{"compound": "Mn₂CoZn", "space_group": "P4mm, no. 99", "method": "ML-r²SCAN", "resistivity times mean free path along best axis [×10⁻¹⁶ Ω m²]": 12.9}
{"compound": "Sc₂Ir₂GaAl₃", "space_group": "Cm, no. 8", "method": "ML-r²SCAN", "resistivity times mean free path along best axis [×10⁻¹⁶ Ω m²]": 10.3}
{"compound": "Ti₄Si₄SnSb₂Au", "space_group": "P4/mmm, no. 123", "method": "ML-r²SCAN", "resistivity times mean free path along best axis [×10⁻¹⁶ Ω m²]": 17.6}
{"compound": "Pt3BiAs", "space_group": "Immm", "method": "ML-r²SCAN", "resistivity times mean free path along best axis [×10⁻¹⁶ Ω m²]": 14.9}
{"compound": "Ra₂ScS₃", "space_group": "P3̄m1, no. 164", "method": "ML-r2SCAN+rVV10", "resistivity times mean free path along best axis [×10⁻¹⁶ Ω m²]": 27.0}
{"compound": "La₂Ag₂O₅", "space_group": "C2/m, no. 12", "method": "ML-r²SCAN", "resistivity times mean free path along best axis [×10⁻¹⁶ Ω m²]": 20.8}
{"compound": "BaTl₂CoSb₂Pd₇", "space_group": "Ibam, no. 72", "method": "ML-r²SCAN", "resistivity times mean free path along best axis [×10⁻¹⁶ Ω m²]": 23.8}
{"compound": "Pd₄Fe₅", "space_group": "Immm, no. 71", "method": "ML-r²SCAN", "resistivity times mean free path along best axis [×10⁻¹⁶ Ω m²]": 9.0}
{"compound": "Mg₂Ni₂Ga₃", "space_group": "C2/m, no. 12", "method": "ML-r²SCAN", "resistivity times mean free path along best axis [×10⁻¹⁶ Ω m²]": 11.0}
{"compound": "Rh6Al", "space_group": "I4/mmm", "method": "ML-r²SCAN", "resistivity times mean free path along best axis [×10⁻¹⁶ Ω m²]": 6.84}
{"compound": "Bi4SbTe2S", "space_group": "P2/m", "method": "ML-r2SCAN+rVV10", "resistivity times mean free path along best axis [×10⁻¹⁶ Ω m²]": 14.7}
{"compound": "AgSrCu₃", "space_group": "P3m1, no. 156", "method": "ML-r2SCAN+rVV10", "resistivity times mean free path along best axis [×10⁻¹⁶ Ω m²]": 11.9}
{"compound": "Sr₂Y₃Al₆Pd₇Pb₃", "space_group": "Cmc2₁, no. 36", "method": "ML-r²SCAN", "resistivity times mean free path along best axis [×10⁻¹⁶ Ω m²]": 15.9}
{"compound": "CsCaZnGa16Au10", "space_group": "C2/m", "method": "ML-r²SCAN", "resistivity times mean free path along best axis [×10⁻¹⁶ Ω m²]": 12.0}
{"compound": "Ba6Ca3In2Au5", "space_group": "C2", "method": "ML-r²SCAN", "resistivity times mean free path along best axis [×10⁻¹⁶ Ω m²]": 31.1}
{"compound": "Ba₂FeCoN₂", "space_group": "Pmmm, no. 47", "method": "ML-r²SCAN", "resistivity times mean free path along best axis [×10⁻¹⁶ Ω m²]": 38.4}
{"compound": "Sr₉Hf₆Si₃P₆Ru₉Pt₁₀", "space_group": "P6̄2m, no. 189", "method": "ML-r²SCAN", "resistivity times mean free path along best axis [×10⁻¹⁶ Ω m²]": 18.8}
{"compound": "Ag₃Cl₂", "space_group": "I4/mmm, no. 139", "method": "ML-r²SCAN", "resistivity times mean free path along best axis [×10⁻¹⁶ Ω m²]": 20.4}
{"compound": "Sc₃Zr₃IrTe₂", "space_group": "P6̄2m, no. 189", "method": "ML-r²SCAN", "resistivity times mean free path along best axis [×10⁻¹⁶ Ω m²]": 9.0}
{"compound": "Pd₈PtSN₁₀", "space_group": "Pm, no. 6", "method": "ML-r²SCAN", "resistivity times mean free path along best axis [×10⁻¹⁶ Ω m²]": 16.4}
{"compound": "UNiGe3", "space_group": "I4/mmm", "method": "ML-r²SCAN", "resistivity times mean free path along best axis [×10⁻¹⁶ Ω m²]": 20.9}
{"compound": "Ca2Cu3Si", "space_group": "Cm", "method": "ML-r²SCAN", "resistivity times mean free path along best axis [×10⁻¹⁶ Ω m²]": 14.9}
{"compound": "LaNi₂GaP", "space_group": "P4/nmm, no. 129", "method": "ML-r²SCAN", "resistivity times mean free path along best axis [×10⁻¹⁶ Ω m²]": 10.6}
{"compound": "Zr2Cu3Zn", "space_group": "P4/mmm", "method": "ML-r²SCAN", "resistivity times mean free path along best axis [×10⁻¹⁶ Ω m²]": 10.2}